Approximate values: calculated results with some random noise added.

Applied to Ca on Al's site next to Ca on Al's site in wurtzite AlN (P63mc), approximate HSE gives the binding energy ((Ca_{Al}-Ca_{Al})× from Ca_{Al}× + Ca_{Al}×, > 0 is attractive) as about -0.1 eV.
For the hole injection barrier for Fm-3m LaBi(100) on R-3m KLaTe2(10-14) (remark: this method failed a lab check: a barrier's change between two metals on one substrate), the approximate r2SCAN+rVV10 with HSE06 band edges value is about 1.14 eV.
This section concerns R-3m LiRhO₂(10-14) on P-4m2 InGaAs₂(001) [zincblende (100)], whose Ec(LiRhO₂) - Ec(InGaAs₂) in approximate r2SCAN+rVV10 with HSE06 band edges is about 1.41 eV.
Based on approximate r²SCAN, the migration energy barrier Em parallel to the (1 0 0) plane for bromine hopping between interstitial positions in hafnium dioxide (P2₁/c, #14, monoclinic, +1 charge state) is estimated at about 1.68 eV.
With the approximate HSE functional, the binding energy (neutral pair from neutral constituents, > 0 is attractive) for a nearest-neighbor Ti_{Hf}–La_{Zr} pair in hafnium zirconate (Pc, #7, an ordered alloy) works out to about 0.42 eV.
For the Ev(CaFI) - Ev(LaOCl) for the LaOCl/CaFI vdW heterojunction (remark: this method failed a lab check: barrier for holes), the approximate r2SCAN+rVV10 with HSE06 band edges value is 1.15 eV.
What does approximate r2SCAN+rVV10 give for the work of separation W_sep of a P-4m2 CdZnTe₂(112) [zincblende (110)]/R3m ZrCl₂(0001) junction? about 0.10 J/m^2.
In approximate HSE, the binding energy ((F_{O}-N_{O})••••• from F_{O}• + N_{O}••••, > 0 is attractive) associated with a nearest-neighbor N_{O}–F_{O} pair in bixbyite scandium(III) oxide (remark: the host may rearrange around F_O–N_O(+5)) is about -0.97 eV.
The approximate r2SCAN+rVV10 with HSE06 band edges value of the Ec(InP) - Ec(V₂MoO₈) for F-43m InP(111)B on Cmm2 V₂MoO₈(010) is 0.66 eV.
Checked the approximate r²SCAN lowest calculated energy vs. the NN pair (charge -2, separation 4.94 Å) for Al on Zr's site next to N on O's site in monoclinic ZrO2 (P21/c) and got about -0.30 eV.
Approximate HSE predicts the binding energy (EF at midgap, > 0 is attractive) for a nearest-neighbor Mg_{Zn}–F_{O} pair in indium gallium zinc oxide (P2/m, #10, an ordered alloy) to be about 0.13 eV.
